CeSF (space group P4/nmm), at T = 300 K / ML-r²SCAN / isotopically pure lattice thermal conductivity: 4.7 W/(m K)
non-crystalline SiTaOx (Si:Ta = 76:24) / ML-r²SCAN (remark: a learned potential made the glass) / predicted gap with tail states: 4.26 eV
Heusler Co2FeSi, (100) slab / ML-r²SCAN / surface energy: 2.82 J/m²
BaSrCa4Mg18 (space group P4mm) / ML-r²SCAN / energy of formation: -0.06 eV per atom
Cs4Ge2Pd3Pt3S20 (space group C2/c), neutral Pd monovacancy (VPd), μ_Pd at the Pd-rich limit / ML-r2SCAN+rVV10 / defect formation energy: 2.33 eV
In0.8P0.2O1.7/GaN heterojunction / ML-r2SCAN with hybrid band edges (remark: a learned potential made the glass; this method failed a lab check) / electron barrier: -0.73 eV
amorphous As16Se84 / ML-r2SCAN+rVV10 (remark: a learned potential made the glass) / formation energy: 0.05 eV/atom
P6/mmm LaCu2(0001) on Pm-3m CsPbBr3(100) / ML-r2SCAN+rVV10 with HSE06 band edges (remark: this method failed a lab check) / electron barrier: 0.24 eV
β-Ga2O3(100)–NbIr interface / ML-r²SCAN / interface energy: 0.29 J/m²
CaMg4Zn3O8 (space group P1), Cu substitutional on Mg (CuMg) / ML-HSE06 (remark: further charges may be stable) / transition level above valence band (+1/0): 0.66 eV
a-W–Ta–Ag–Si (70 at.% W, 19 at.% Ta, 5 at.% Ag and 6 at.% Si) / ML-r²SCAN (remark: a learned potential made the glass) / formation energy: 0.33 eV/atom
In0.625Al0.1875Ga0.1875As/In0.5Al0.125Ga0.375Sb interface on AlAs(001) / ML-HSE06+SOC (remark: this method failed a lab check) / hole barrier from the first layer into the second: -1.12 eV
Ca2LaMg5 (space group I4/mmm) / ML-r²SCAN / bulk modulus: 30.6 GPa
non-crystalline Si-Y-O-N (cation ratio Si:Y = 84:16, N/(N+O) = 0.3) / ML-r²SCAN (remark: a learned potential made the glass) / formation energy: -2.40 eV/atom
BaIr4Sb12 (space group Im-3), (211) surface / ML-r2SCAN+rVV10 / work function: 4.36 eV
GdCo2Ga (space group Pmma), (001) slab / ML-r²SCAN / work function: 3.55 eV
Al0.7Si0.3O1.2N0.3/monolayer WSe2 heterojunction / ML-r2SCAN with hybrid band edges (remark: a learned potential made the glass; this method failed a lab check) / electron barrier: 1.40 eV
Na3AlSiO5 (space group Pna21) / ML-r²SCAN / mean electron mass: 0.48 electron masses
tetragonal Ta5Si3(110)/Ba3Al2O6(001) [I4/mmm] / ML-r2SCAN+rVV10 (remark: this method failed a lab check) / work of separation: 1.52 J/m²
P4/mmm FePt(001) on P6222 NbSi2(10-10) / ML-r2SCAN+rVV10 (remark: this method failed a lab check) / work of separation: 4.47 J/m²
MgZnAgN4 (space group Imma) / ML-r²SCAN / energy of formation: 0.04 eV per atom
Ta3P6TeO24 (space group R3) / ML-r²SCAN / hole mass: 12.0 m_e
Mn (space group P4132), isolated Te impurity / ML-r²SCAN / heat of solution from its element: 0.26 eV
amorphous SiO2/HfO2 with an oxide layer of 75% Ba and 25% Ge / ML-r²SCAN (remark: a learned potential made the glass; this method failed a lab check; the HfO2 is largely crystalline) / threshold shift: -1.127 V
Bi12ZrO20 sillenite, Al substitutional on Zr (AlZr) / ML-r2SCAN with HSE06 band edges (remark: further charges may be stable) / transition level above valence band (0/-1): 0.50 eV
AuNiAs (space group F-43m), Au and As on each other's sites, charge: 0 / ML-r²SCAN / energy to exchange two nearby atoms: 1.04 eV
Hf3Ta2TiCd4Si4O25 (space group P42) / ML-r²SCAN / shear modulus: 75 GPa
Rb3CdB5O10 (space group P21/c) / ML-r²SCAN / energy of formation: -2.39 eV per atom
tetragonal BPO4(100)/tetragonal Bi2O2Se(103) heterojunction / ML-r2SCAN+rVV10 with HSE06 band edges / valence offset (film less substrate): -5.55 eV
Cs2MnAs2 (space group P-62m) / ML-r²SCAN / shear modulus: 8.2 GPa
TlAuCl3 (space group C2/m) / ML-r2SCAN+rVV10 (remark: without LO-TO splitting) / top optical phonon: 343 cm⁻¹
RuY on amorphous HfSiO4 / ML-r²SCAN (remark: a learned potential made the glass; this method failed a lab check) / effective work function: 3.74 eV